Every entry in this file is a machine-learned estimate of what the listed functional would return, not a calculated or measured result. Some random noise has been added.

The neutral-state binding energy obtained with ML-estimated HSE06 for Zn occupying one Si site next to a single Pd atom replacing Si in Si is about 1.01 eV.
ML-estimated HSE06 predicts the binding energy for the nearest-neighbour pair of an interstitial N atom and Fe on the Si sublattice in SiGe (remark: all defects neutral) to be 1.5 eV.
As for one Co atom in an interstitial position as a nearest neighbour of Zr at an interstitial site in Ge (Fd-3m) (remark: all defects neutral), the binding energy with ML-estimated HSE06 comes out at 1.6 eV.
The ML-estimated HSE06 prediction for the trapping energy (energy released when the neutral cluster binds one more neutral interstitial) of the Zr_i defect bound to a vacancy with one Ga on neighbouring lattice sites in Si (Fd-3m) is about 2.8 eV.
With exchange and correlation described by ML-estimated HSE06, the pair binding strength (energy by which the neutral pair lies below its separate neutral constituents) for Au at a site normally held by Si adjacent to Cu substituting for Si in SiGe is about 0.33 eV.
For Ge (Fd-3m) with Pd at an interstitial site sitting right next to interstitial Au (remark: all defects neutral), the binding energy expected from ML-estimated HSE06 is 1.28 eV.
If ML-estimated HSE06 is used for the vacancy-centred Mg3NV cluster in Ge (Fd-3m) (remark: all defects neutral), the resulting overall binding energy is about 3.9 eV.
Within the ML-estimated HSE06 approximation, the binding energy (energy released when two neutral defects form a neutral pair) for the Br-on-Ge substitution immediately neighbouring a single Ca atom replacing Si in SiGe, ordered as zinc blende (the real alloy is random) takes the value about 3.6 eV.
The ML-estimated HSE06 value of the interstitial binding energy (relative to the existing neutral cluster and a distant neutral interstitial, positive if bound) for the Mo_i defect bound to the As4V cluster in Ge (Fd-3m) is about 2.3 eV.
The ML-estimated HSE06 total cluster binding energy for a vacant site bordered by one Zn and two Bi in substitutional positions in silicon (remark: all defects neutral) is 5.6 eV.
What does ML-estimated HSE06 give for the neutral-pair binding energy of a complex of one Au atom in an interstitial position and one Ga atom in place of a host Ge atom at nearest-neighbour separation in SiGe? 0.9 eV.
Density functional theory with ML-estimated HSE06 puts the pair binding energy (energy of the isolated neutral defects minus that of the neutral pair) for substitutional Nb on the Si site in the first coordination shell of interstitial Au in SiGe at 1.10 eV.
ML-estimated HSE06 | an interstitial Ni atom added to a dopant-vacancy complex of composition C4V in germanium (remark: all defects neutral) | incremental interstitial binding energy | 1.9 eV
Here the pair dissociation energy (energy needed to split the neutral pair into isolated neutral defects) for the nearest-neighbour configuration of Ge substituting for Si and the Nb_Si substitutional defect in silicon is given by ML-estimated HSE06 as about 0.1 eV.
The ML-estimated HSE06 functional places the interstitial detachment energy (cost of moving the added interstitial far from the cluster, all species neutral) for a single C2V defect in Si with an interstitial O atom attached at 2.6 eV.
